ML estimates for materials that may not exist (not calculations):

Within ML-DD-r2SCANH with spin-orbit coupling, Hg2AgCuGeSeS4 in P-1 is found to have an estimated band gap of 1.01 eV.
Within ML-r2SCAN+U, AuFePu2Na4O8 in Cmcm is found to have an average electron effective mass of 12.7 m₀.
The (100) surface of Ge4SrCa4 in I4/mmm was studied in ML-DFT (r2SCAN), where its E_vac − EF equals 2.79 eV.
Co0.82Nb0.07Sc0.07Fe0.04 glass was studied in ML-DFT (r2SCAN) (remark: a learned potential made the glass), where its density equals 8.24 g/cc.
The (101) surface of Cs3Au2Br in P4/mmm was studied in ML-r2SCAN+D4, where its valence band maximum below the vacuum level equals 3.90 eV.
Within ML-DFT (r2SCAN), Ba3Ca4Ag2Pt in Pm-3 is found to have a bulk resistivity at room temperature of 58 μΩ-cm.
Within ML-DFT (r2SCAN), the (110) facet of aluminum niobium oxide (AlNbO4) in I41/a is found to have a valence band maximum below the vacuum level of 7.81 eV.
Within ML-r2SCAN+rVV10, the (001) surface of ZrSc8ZnBi4Sb4 in Pm is found to have a surface energy σ of 0.84 J/m^2.
Within ML-r2SCAN+rVV10, the I4/mmm lanthanum oxytelluride (101)/R-3m TlErS2(0001) interface (remark: this method failed a lab check) is found to have an ideal work of separation of 0.54 J/m^2.
Within ML-RPBE, the (100) facet of Pd6Cu2Al intermetallic in Fmmm is found to have an energy of nitrogen adsorption with the revised Perdew–Burke–Ernzerhof (RPBE) functional of 0.82 eV.
Within ML-HSE06 with spin–orbit coupling, the junction between SiGe (Ge fraction 0.75) and Si0.1875Ge0.71875Sn0.09375, coherently strained to (001)-oriented Si0.65625Ge0.34375 (remark: this method failed a lab check) is found to have a conduction band lineup (second layer measured from the first layer) of -0.04 eV.
Within ML-r2SCAN+rVV10, amorphous Ti0.22Si0.25Se0.53 (remark: a learned potential made the glass) is found to have a Young's modulus of 34.3 GPa.
The (001) facet of K5Si2Se5 in P-1 was studied in ML-r2SCAN+rVV10, where its valence band maximum below the vacuum level equals 3.53 eV.
rubidium titanium oxide (Rb2Ti2O5) in Cmce was studied in ML-hybrid DFT (HSE06), where its estimated band gap equals 5.48 eV.
lanthanum titanium oxide (La2Ti4O11) in P63/m was studied in ML-DFT (r2SCAN), where its enthalpy of formation equals -3.48 eV atom⁻¹.
Within ML-DFT (r2SCAN), crystalline TiZrC2 on amorphous HfO2 with 2 O/nm² between them (remark: a learned potential made the glass; this method failed a lab check) is found to have a metal gate effective work function of 3.49 eV.